Estimated by a model fitted to DFT

Compound	Space group	Case	Method	Binding energy Eb for Fermi level at the host's own trapped hole's level (energy released on pairing) [eV]
monoclinic HfO2	P21/c	Al on Hf's site next to P on O's site	estimated HSE06	2.63